Properties predicted by machine learning for real and hypothetical materials (not simulated directly)

ML-rev-vdW-DF2 run on orthorhombic Br2CPa2Si (space group Ccce, no. 68) finished: estimated energy gap = 0.00 eV